* TaSe<sub>2</sub>/ML MoSe<sub>2</sub> contact: ML-r2SCAN+rVV10 with HSE06 band edges (remark: this method failed a lab check) φ<sub>Bn</sub> 1.6 eV
* AlN(10-10)–Ca<sub>5</sub>Sb<sub>3</sub> interface: ML-r2SCAN with HSE06 band edges (remark: this method failed a lab check) φ<sub>Bn</sub> 2.3 eV